Estimates for ideal, clean interfaces

trigonal SrZn₂As₂(0001)/hexagonal CdSe(10-10) interface by estimated r²SCAN+rVV10 -> work per unit area to separate the interface into two free surfaces 0.82 J m⁻²
trigonal Sb₂Te(0001)/trigonal SnS₂(0001) interface by estimated r²SCAN+rVV10 (remark: this method failed a lab check: work of separation) -> work per unit area to separate the interface into two free surfaces 0.27 J m⁻²
orthorhombic FeAl₃Si₂(001)/PbFCl-type LaSF(001) interface by estimated r²SCAN+rVV10 (remark: this method failed a lab check: work of separation) -> work per unit area to separate the interface into two free surfaces 0.97 J m⁻²
hexagonal VP(10-10)/orthorhombic Na₂PtO₂(010) interface by estimated r²SCAN+rVV10 (remark: this method failed a lab check: work of separation) -> work per unit area to separate the interface into two free surfaces 0.97 J m⁻²